ML-r2SCAN with HSE06 band edges predicts that lithium on the mercury site (Li_Hg) in AgCuHgSiS4 (I-4, #82) (remark: further charges may be stable) has a (0/−) defect level above the top of the valence band of 0.1 eV.

ML-HSE06 gives the (210) surface of CaS (Fm-3m) (from the bulk band edges) an ionisation energy of 5.4 eV.